ML-r2SCAN+rVV10 predicts that MgZn$_{6}$Hg$_{3}$Te$_{6}$Se$_{4}$ (space group P$\bar{1}$, No. 2) (remark: without LO-TO splitting) has a highest zone-center phonon frequency of 274 cm⁻¹. ML-r2SCAN+rVV10 gives strontium bismuth fluoride (Sr$_{2}$BiF) (space group Imm2, No. 44) (remark: without LO-TO splitting) a highest zone-center phonon frequency of 253 cm⁻¹. ML-r2SCAN meta-GGA gives Gd2Ga6Bi3As3Au6O30 (space group P2) (remark: without LO-TO splitting) a highest zone-center phonon frequency of 786 cm⁻¹. ML-r2SCAN+U gives copper mercury telluride (CuHgTe$_{2}$) (space group P6$_{3}$/mmc, No. 194) (remark: without LO-TO splitting) a highest zone-center phonon frequency of 192 cm⁻¹. ML-r2SCAN meta-GGA gives W$_{3}$Ga intermetallic (space group Pm$\bar{3}$n, No. 223) (remark: without LO-TO splitting) a highest zone-center phonon frequency of 248 cm⁻¹. ML-r2SCAN meta-GGA predicts that BaCa3Tl8H4O18 (space group P1) (remark: without LO-TO splitting) has a highest zone-center phonon frequency of 2757 cm⁻¹. ML-r2SCAN meta-GGA predicts that SiGePtO$_{6}$ (space group Pca2$_{1}$, No. 29) (remark: without LO-TO splitting) has a highest zone-center phonon frequency of 871 cm⁻¹. ML-r2SCAN+U+rVV10 predicts that BaMn$_{4}$Ni$_{3}$MoCl$_{2}$O$_{12}$ (space group P$\bar{1}$, No. 2) (remark: without LO-TO splitting) has a highest zone-center phonon frequency of 750 cm⁻¹.